{"compound": "PdW₄Al", "space_group": "#216", "method": "ML-PBEsol", "room-temperature resistivity [μΩ cm]": 31.8}
{"compound": "Nb2AlN", "space_group": "P63/mmc", "method": "ML-PBEsol + spin-orbit coupling", "room-temperature resistivity [μΩ cm]": 22.0}
{"compound": "LaTe2", "space_group": "Immm", "method": "ML-r²SCAN", "room-temperature resistivity [μΩ cm]": 42.3}
{"compound": "Ti₂Hg₃P₃Ru₁₉", "space_group": "#156", "method": "ML-PBEsol + spin-orbit coupling", "room-temperature resistivity [μΩ cm]": 46.1}
{"compound": "Zr₃Zn₃C", "space_group": "#227", "method": "ML-r²SCAN", "room-temperature resistivity [μΩ cm]": 190}
{"compound": "Sr₂MgAg₃Ge₄", "space_group": "#115", "method": "ML-r²SCAN", "room-temperature resistivity [μΩ cm]": 22.8}
{"compound": "Sr₃ScSb₈Pd₄", "space_group": "#63", "method": "ML-PBEsol + spin-orbit coupling", "room-temperature resistivity [μΩ cm]": 50}
{"compound": "Ba₂Pt₆B", "space_group": "#225", "method": "ML-r²SCAN", "room-temperature resistivity [μΩ cm]": 22.4}
{"compound": "A15 Ti₃Pt", "method": "ML-PBEsol + spin-orbit coupling", "room-temperature resistivity [μΩ cm]": 65}
{"compound": "Sc₃OsSn₂", "space_group": "#164", "method": "ML-r²SCAN", "room-temperature resistivity [μΩ cm]": 47}
{"compound": "HfZr₄C₅", "space_group": "#139", "method": "ML-PBEsol + spin-orbit coupling", "room-temperature resistivity [μΩ cm]": 17.2}
{"compound": "Ti2GeO", "space_group": "Cc", "method": "ML-r²SCAN", "room-temperature resistivity [μΩ cm]": 69}